These notes report only estimates from a machine-learned model of what the named methods would give, not calculations or measurements. Some random noise has been added.

Property: pair dissociation energy (energy needed to split the neutral pair into isolated neutral defects); system: the nearest-neighbour pair of one Pt atom in an interstitial position and a single Ag interstitial in La2O3 (P-3m1); ML-predicted HSE06 value: 1.81 eV.
With the ML-predicted HSE06 functional, the neutral-state binding energy for one P atom in place of a host O atom as a nearest neighbour of interstitial O in rutile GeO2 works out to 3.30 eV.
As for a defect pair in rutile GeO2 with an interstitial Ni atom next to the Cu-on-Ge substitution, the defect binding energy (pair and separate parts all uncharged, positive means bound) with ML-predicted HSE06 comes out at 4.2 eV.
ML-predicted HSE06 defect-pair binding energy for one Bi atom in place of a host C atom immediately neighbouring a single W atom replacing Si in 3C-SiC (remark: all defects neutral): 2.0 eV.
Based on ML-predicted HSE06, the association energy (energy released on pairing, with all species neutral) for the Ru_i defect and substitutional La on the Ti site side by side in anatase TiO2 is estimated at 3.4 eV.
For reference, the ML-predicted HSE06 binding energy (energy released when two neutral defects form a neutral pair) for the first-neighbour pair formed by a single Pt atom replacing Ga and a single Be atom replacing Zn in InGaZnO4 is 0.8 eV.
Q: What is the ML-predicted HSE06 neutral-pair binding energy (positive when the pair is more stable than its separate neutral parts) for an extra H atom between lattice sites paired with As on the Se sublattice at nearest-neighbour distance in zinc-blende ZnSe? A: about 2.9 eV.
The binding energy for the Re-on-Hf substitution next to substitutional Fe on the Si site in HfSiO4 (I41/amd) (remark: all defects neutral), according to ML-predicted HSE06, is 1.6 eV.
For the 1NN complex of an interstitial O atom with the Zr interstitial in rutile TiO2, we find the ML-predicted HSE06 neutral-state binding energy to be about 2.85 eV.
The ML-predicted HSE06 value of the defect-defect binding energy for BN (F-43m) containing the Bi-on-B substitution and Sn substituting for B as nearest neighbours (remark: all defects neutral) is -0.3 eV.
For substitutional C on the Zr site and the Cl_i defect in adjacent positions in the ZrO2 lattice, the ML-predicted HSE06 binding energy (energy released when two neutral defects form a neutral pair) is 0.7 eV.
For the association energy (energy released on pairing, with all species neutral) of a single Cu atom replacing Si with Ti at an interstitial site as its nearest neighbour in SiC (P63mc), ML-predicted HSE06 yields about 5.8 eV.
For the association energy (energy released on pairing, with all species neutral) of Te occupying one Se site in the first coordination shell of a single Pt adatom in monolayer WSe2, ML-predicted HSE06 yields about 0.1 eV.
We consider a complex of Cr occupying one Zn site and the Zn monovacancy at nearest-neighbour separation in zinc-blende ZnS, for which the ML-predicted HSE06 pair dissociation energy (energy needed to split the neutral pair into isolated neutral defects) is 3.5 eV.
In the ML-predicted HSE06 description of the first-neighbour pair formed by one H atom in place of a host O atom and Sn substituting for Cu in cuprite Cu2O, the association energy (energy released on pairing, with all species neutral) is about 1.1 eV.
In the ML-predicted HSE06 description of a defect pair in Al2O3 (R-3c) with the Na-on-Al substitution next to a single Cr interstitial, the neutral-pair binding energy (positive when the pair is more stable than its separate neutral parts) is about 7.32 eV.
The entry for the H-on-F substitution directly beside substitutional Sn on the Ca site in fluorite CaF2 records the ML-predicted HSE06 pairing energy (isolated neutral defects minus neutral pair, positive if bound) as 4.40 eV.
For a single vanadium interstitial adjacent to the Sn-on-Al substitution in α-Al2O3, ML-predicted HSE06 gives the neutral complex binding energy as 0.1 eV.
